# Predictions of a model fitted to DFT for real and hypothetical materials (not first-principles results)

TcSbOF₁₀ (space group Cmmm) by ML-HSE → predicted band gap 4.0 eV
Sb₂S₃(201) slab (space group Pnma), from the bulk band edges by ML-HSE → ionization energy 5.9 eV
ZnPtSr (space group P6₃/mmc) by ML-r²SCAN → shear modulus 27 GPa
interface of PbSnO₃ with YInₓLu₁₋ₓO₃ (x = 0.5), coherently strained to (001)-oriented BaSnO₃ by an ML model of a dielectric-dependent hybrid+SOC (remark: this method failed a lab check) → hole barrier from the first layer into the second 0.3 eV